# Approximate values from a learned model for materials that may not exist (not calculations)

ML-r²SCAN+rVV10 predicts that Ge₁₈H₁₈Cl₂N₂O₂ (P1̄) has a stiffness coefficient c33 of 28 GPa. ML-r2SCAN meta-GGA predicts that Zr6Ta2Ti2Te11 (P-1) has a stiffness coefficient c33 of 134 GPa. ML-r²SCAN+rVV10 gives Ag2Cu (Pnma) a stiffness coefficient c33 of 179 GPa. ML-r²SCAN+rVV10 gives SrYRu (C2/m) a stiffness coefficient c33 of 53 GPa. ML-r2SCAN meta-GGA gives Ti₆Fe₂CuRu₁₂Au₃ (P31m) a stiffness coefficient c33 of 361 GPa. ML-r2SCAN meta-GGA gives Ca₂Cr₃Ga₃Ni₄PdPt₄ (P4̄m2) a stiffness coefficient c33 of 166 GPa. ML-r2SCAN meta-GGA predicts that Ti₄CuCd (P4/mmm) has a stiffness coefficient c33 of 137 GPa. ML-r2SCAN meta-GGA predicts that Hf₃Zr₉Zn₂Ga₉Ge₅ (P1) has a stiffness coefficient c33 of 227 GPa. ML-r2SCAN meta-GGA predicts that Rh₅Ge₂ (C2/c) has a stiffness coefficient c33 of 319 GPa. ML-r²SCAN+rVV10 and r²SCAN gives O (P3₁21) a stiffness coefficient c33 of 69 GPa. ML-r2SCAN meta-GGA gives Cu₂CoSn₃S₈ (R3̄m) a stiffness coefficient c33 of 141 GPa. ML-r2SCAN meta-GGA predicts that Ta₂VFe₃ (R3̄m) has a stiffness coefficient c33 of 354 GPa. ML-r2SCAN meta-GGA gives MgNiIr (Amm2) a stiffness coefficient c33 of 296 GPa. ML-r2SCAN meta-GGA predicts that MnVGa₄RuPt (R3̄m) has a stiffness coefficient c33 of 235 GPa. ML-r2SCAN meta-GGA gives MgZn₂B₄ (P4̄n2) a stiffness coefficient c33 of 286 GPa. ML-r2SCAN meta-GGA gives Ca₂AlTiO₅ (Ima2) a stiffness coefficient c33 of 245 GPa. ML-r2SCAN meta-GGA predicts that BaHfIr₂Al (I4̄m2) has a stiffness coefficient c33 of 141 GPa. ML-r2SCAN meta-GGA gives BaSr₂Pd (I4/mmm) a stiffness coefficient c33 of 28 GPa. ML-r²SCAN+rVV10 gives Cs₅SiP₃ (Pnma) a stiffness coefficient c33 of 32 GPa. ML-r²SCAN and PBEsol+U predicts that Eu₃Y₂Ti₄Cu₁₀Si₆ (P2₁) has a stiffness coefficient c33 of 169 GPa. ML-r2SCAN meta-GGA gives Ti₄GeAuS₂ (P6̄m2) a stiffness coefficient c33 of 219 GPa. ML-r2SCAN meta-GGA predicts that LaPdAl (Imm2) has a stiffness coefficient c33 of 117 GPa. ML-r²SCAN+U predicts that Rb₄CaMn₂MoO₁₂ (R3m) has a stiffness coefficient c33 of 76 GPa. ML-r2SCAN meta-GGA gives TiPtGa (P6₃/mmc) a stiffness coefficient c33 of 229 GPa. ML-r2SCAN meta-GGA predicts that La2Pd4InSb (P2/m) has a stiffness coefficient c33 of 125 GPa. ML-r2SCAN meta-GGA predicts that Co₃NiPt₁₂ (P4/mmm) has a stiffness coefficient c33 of 337 GPa. ML-r²SCAN+U predicts that ScGa₂MoO₆ (C2/c) has a stiffness coefficient c33 of 292 GPa. ML-r2SCAN meta-GGA gives Sr2Sc17 (P63/mmc) a stiffness coefficient c33 of 82 GPa. ML-r2SCAN meta-GGA predicts that HfTiAl₃Co₆Ag (P4/mmm) has a stiffness coefficient c33 of 251 GPa. ML-r2SCAN meta-GGA predicts that Ca₂Pd₃BiAl₄ (P4̄m2) has a stiffness coefficient c33 of 113 GPa. ML-r2SCAN meta-GGA predicts that Ba₁₈Sr₁₂Sn₅Ge₁₀ (Cm) has a stiffness coefficient c33 of 44 GPa. ML-r²SCAN+rVV10 gives C₄H₁₄F₂N₂O₁₀Pu₂U₂ (P1̄) a stiffness coefficient c33 of 64 GPa.